ML-DFT (r2SCAN) gives Th7ZrN8H8 (space group F-43m) a me* of 1.17 m_0.
ML-r2SCAN+U gives Li2BiCo3O8 (space group P2) a me* of 1.56 m_0.
ML-DFT (r2SCAN) gives Ac1 F6 K1 Rb2 (space group Fm3̄m, #225) a me* of 0.53 m_0.
ML-r2SCAN+rVV10 gives Fr1 La6 Sc5 Te20 Y2 (space group I4̄3m, #217) a me* of 0.89 m_0.
ML-r2SCAN+rVV10 predicts that B14 H28 Mn1 N2 O12 Re2 (space group P1̄, #2) has a me* of 20.5 m_0.
ML-DFT (r2SCAN) predicts that As1 Br2 F4 Na1 (space group P4₂/m, #84) has a me* of 1.10 m_0.
ML-r2SCAN+U predicts that Br6 In2 Np1 Rb1 (space group R3, #146) has a me* of 22.6 m_0.
ML-r2SCAN+rVV10 gives As4 Ba4 Se11 (space group Pnnm, #58) a me* of 0.63 m_0.
ML-DFT (r2SCAN) predicts that B4 Be1 F16 Zn1 (space group C2/m, #12) has a me* of 0.90 m_0.
ML-DFT (r2SCAN) gives C₁₇H₁₃Cl₂NO₄ (space group P1̄, #2) a me* of 9.4 m_0.
ML-r2SCAN+U predicts that Ti3Nb6N2O18 (space group P3221) has a me* of 2.04 m_0.
ML-r2SCAN+rVV10 predicts that Mn1 Np1 S3 (space group Pnma, #62) has a me* of 3.9 m_0.
ML-r2SCAN+rVV10 predicts that Br6 Li1 Na1 Tc1 (space group P3̄1c, #163) has a me* of 8.3 m_0.
ML-r2SCAN+rVV10 gives O6 Sn1 Zr2 (space group P4₂/mnm, #136) a me* of 0.81 m_0.
ML-r2SCAN+U gives Cs14 Fe3 Ga1 O13 (space group P2₁, #4) a me* of 0.62 m_0.
ML-DFT (r2SCAN) predicts that F8 I1 Tl1 (space group P3m1, #156) has a me* of 1.46 m_0.
ML-DFT (r2SCAN) predicts that C₁₂H₁₀BrNO (space group P1̄, #2) has a me* of 5.9 m_0.
ML-r2SCAN+rVV10 predicts that Ag1 Br10 K3 Na2 Se1 (space group C2, #5) has a me* of 1.08 m_0.
ML-r2SCAN+rVV10 predicts that Br16 Cl8 Cs18 Ra3 (space group Fm3̄m, #225) has a me* of 0.42 m_0.
ML-DFT (r2SCAN) predicts that Cu2 S2 Sr1 (space group Fddd, #70) has a me* of 0.264 m_0.
ML-DFT (r2SCAN) gives Mg4 N12 O1 P6 (space group I4̄3m, #217) a me* of 0.64 m_0.
ML-DFT (r2SCAN) predicts that Bi1 In1 O3 (space group Cm, #8) has a me* of 0.64 m_0.
ML-r2SCAN+rVV10 gives I6 O1 Sr4 (space group P6₃mc, #186) a me* of 1.00 m_0.
ML-DFT (r2SCAN) predicts that S9 Sc4 Y2 (space group P3̄c1, #165) has a me* of 1.83 m_0.